However they are worded, all statements below give machine-learned estimates of the named method's results, not calculations or measurements. Some random noise has been added.

Density functional theory with ML-hybrid DFT (HSE06) puts the binding energy (positive if bound) for neutral pair from neutral constituents for Si-site In adjacent to the Zr interstitial in zinc-blende SiGe (No. 216, an ordered alloy) at 1.4 eV.
Entry for the W_i defect added to the Al4V cluster in silicon: ML-hybrid DFT (HSE06) attachment energy (one extra neutral interstitial joining a neutral cluster, positive if bound) = 2.1 eV.
For a system consisting of As on Ge's site next to Cl on Ge's site in diamond-cubic Ge (Fd-3m), the ML-hybrid DFT (HSE06) binding energy (positive if they attract) (between neutral defects) is 0.96 eV.
With exchange and correlation described by ML-hybrid DFT (HSE06), the binding energy (positive if they attract) (between neutral defects) for the indium-titanium pair (In_Ge–Ti_Ge) in germanium (Ge) is 0.1 eV.
